crystal & space group & theory & largest intraband plasma frequency [eV] \\
\hline
Sr2ScRhO6 & P21/c & ML-r²SCAN & 2.08 \\